These calculated values have been blurred a little, so none is exact

An interstitial O atom and the Ge_Al substitutional defect side by side in α-Al2O3 was studied in approximate HSE06, where its reaction energy gain for Ge_Al(-1) + O_i(-2) → Ge_Al–O_i(-3) equals 0.33 eV.

Within approximate HSE06, interstitial O next to interstitial O in 4H-SiC is found to have a binding energy of the complex formed via O_i(0) + O_i(0) → O_i–O_i(0) of 0.61 eV.

A H atom at an interstitial site paired with an O_i interstitial in monoclinic HfO2 was studied in approximate HSE06, where its binding energy for all-neutral constituents equals 3.44 eV.

The nearest-neighbour pair of Mg substituting for Ga and one In atom in place of a host Ga atom in monoclinic Ga2O3 was studied in approximate HSE06, where its fixed-charge binding energy for In_Ga(0) + Mg_Ga(-1) → In_Ga–Mg_Ga(-1) equals 0.25 eV.